Estimates, from a fitted model

# ML-estimated band gap [eV]; ML-estimated modulus of compression [GPa]; ML-estimated atomic volume Ω [Å³]; ML-estimated high-frequency relative permittivity; ML-estimated Debye temperature θ_D [K]
Yb2Cd0.96Mn0.04Se4 is 1.84 61 27.6 6.3 184
Cu2Ga0.09Ge0.91Se3 is 1.13 48 21.7 10.9 240
Ag2CdGeSe4 is 1.42 49 25.8 7.5 179
Ce1.95Nd0.05O3 is 2.53 110 16.25 4.24 358
KRhSe2 is 1.18 58 22.7 9.1 257
Ba0.8Sr0.2La2Sc2O7 is 5.27 140 14.41 4.32 468
BaSn0.84Fe0.16O3 is 2.79 160 13.89 4.33 460
CoLi6S16Sn6 is 1.60 45 20.5 5.8 289
Pr0.8Ga0.2P3Pb3O12 is 4.35 66 13.98 3.78 319
Er0.11Gd0.89VO4 is 3.72 130 13.71 4.06 400
BiCuO6P2 is 2.36 53 13.42 3.58 322
Sr2Cu0.95Co0.05TeO6 is 2.67 130 12.45 4.15 385
Ga2Te2O0.01Se0.99 [F-43m] is 1.21 38 29.1 8.0 207
Se4SrTb2 is 2.20 58 27.1 6.4 228
Pt0.08Bi0.92F3 is 2.91 41 13.88 3.23 233
Zn0.99Cd0.01Te is 2.26 50 28.2 7.3 224
La0.92Nd0.08CoO2.992 is 0.56 150 11.22 6.4 430
MgTi2(VO5)2 is 2.56 110 12.15 4.42 557
SeSn2Te3 is 0.49 32 30.3 15.0 157
TmV0.99Sb0.01O4 is 3.71 140 12.93 4.00 423
GaP0.3Sb0.7 is 1.00 67 25.7 12.8 308
AsBrHg2 is 1.77 27 28.5 7.3 124
Ga0.9Al0.1P is 2.28 90 20.3 8.9 443
As2BeCd2 is 0.73 64 20.8 13.3 238